However they are worded, all statements below give machine-learned estimates of the named method's results, not calculations or measurements. Some random noise has been added.

Q: What is the surrogate r²SCAN work of adhesion (energy per area to part the interface into relaxed surfaces, leaving the impurity where the energy is lower) for an overlayer of Rh(001) on SiO2(0001) (quartz type) with Mg at 2.9 atoms per nm² at the buried interface (remark: not checked against measurements)? A: 0.5 J m⁻².
Evaluating the relaxed separation energy per unit area for Ir(001)/zircon-structured ZrSiO4(100) with C impurities at 1.1e15 cm⁻² between film and substrate (remark: this method failed a lab check: a work of adhesion's change between two substrates) with surrogate r2SCAN+rVV10 gives about 0.6 J m⁻².
The surrogate r2SCAN+rVV10 prediction for the work of separation (relaxed separated slabs minus the joined interface, per unit area, with the impurity on its preferred side) of sinoite-structured Si2N2O(110) coated with Sc(0001), with O at a dose of 4.0e14 cm^-2 at the boundary (remark: this method failed its lab check) is 2.6 J m⁻².
Surrogate r2SCAN+rVV10 puts the relaxed interfacial work of separation for the Pt(001)/zircon-structured HfSiO4(100) boundary decorated with O at 4.3 atoms per nm² (remark: this method failed a lab check: a work of adhesion's change between two substrates) at about 1.3 J m⁻².
For the relaxed film-substrate work of separation for Pd(111) deposited over Mg at 0.62 monolayer coverage on tugarinovite-structured MoO2(-101) (remark: this method has passed no lab check, and failed one on pairs that react), the surrogate r2SCAN+rVV10 value is about 2.3 J m⁻².
Note that the surrogate r²SCAN work of separation for NiAl(110) on HfO2(111) (baddeleyite type) with 4.8 atoms/nm² of Zr between them (remark: not checked against measurements) is 1.46 J m⁻².
Here the work of adhesion (energy per area to part the interface into relaxed surfaces, leaving the impurity where the energy is lower) for an overlayer of Ir(111) on O-terminated delafossite-structured PtCoO2(0001) with B at a coverage of 0.14 ML at the buried interface (remark: this method has passed no lab check, and failed one on pairs that react) is given by surrogate r2SCAN+rVV10 as 2.6 J m⁻².
The surrogate r²SCAN functional places the impurity-modified work of separation for the Ni(111)/X2 oxyorthosilicate-structured Y2SiO5(-111) junction incorporating Cl at an areal density of 7.9 nm^-2 (remark: not checked against measurements) at 0.03 J m⁻².
The value we adopt for the surrogate r²SCAN work of separation after relaxation of the Bi(0001)/Ti-terminated 211 MAX-structured Ti2AlN(0001) junction incorporating S at a coverage of 1.57 ML (remark: not checked against measurements) is 0.1 J m⁻².
